Surrogate-model predictions

With surrogate r²SCAN+rVV10, we obtain for the Pt(111)–Ta-terminated Ta2N(10−11) (ε-Fe2N type) interface (remark: this method has passed no lab check, and failed one on pairs that react) a work of separation of 5.7 J/m2.
Calculations on the CaH2(001)/SnO2(101) interface with surrogate r²SCAN+rVV10 yield a work of separation of 1.5 J/m2.